Surrogate-model predictions

Calculations on Ag on In's site next to Sb on In's site in bixbyite In2O3 (space group Ia-3) with surrogate HSE06 (remark: shallow levels aren't counted) yield a double donor level (2+/+) above E$_v$ of 0.48 eV. With surrogate HSE06, we obtain for substitutional La on the Ga site next to substitutional Zr on the Ga site in monoclinic Ga$_2$O$_3$ (remark: shallow levels aren't counted) a double donor level (2+/+) above E$_v$ of 0.32 eV. With ML-predicted HSE06, we obtain for a Cu interstitial next to a H interstitial in diamond (C) (remark: shallow levels aren't counted) a double donor level (2+/+) above E$_v$ of 0.15 eV. With surrogate HSE06, we obtain for I on N's site next to interstitial Li in BN (space group F-43m) (remark: shallow levels aren't counted) a donor level (+/0) above E$_v$ of 5.62 eV.